crystal & theory & remark & result \\
\hline
β-AlGaO3/β-(AlxGa1−x)2O3 (x = 0.375), strained to β-Al0.5In0.5GaO3 (001) & an ML model of a dielectric-dependent hybrid + spin-orbit coupling & this method failed a lab check & E_v(β-AlGaO3) - E_v(β-Al0.75Ga1.25O3) -0.04 eV \\
SrTiO3/KTaxSb1−xO3 (x = 0.75), strained to SrTiO3 (001) & an ML model of a dielectric-dependent hybrid + spin-orbit coupling & this method failed a lab check & E_v(SrTiO3) - E_v(KTa0.75Sb0.25O3) 0.74 eV \\